Learned estimates of DFT results for known or invented materials.

[ML-r2SCAN+U] ClIn2MnO12PtTa (P-42m, #111): formation enthalpy = -1.52 eV atom⁻¹
[ML-HSE06] InGeSe (R-3m), Sn on Se's site (remark: further charges may be stable): donor level (+1/0) above Ev = 0.05 eV
[ML-r2SCAN] Ni4TaZr3 (I4/mmm, #139), (001) slab: specific surface energy = 2.08 J/m^2
[ML-r2SCAN] BiHoMo (F-43m, #216): bulk modulus K = 94 GPa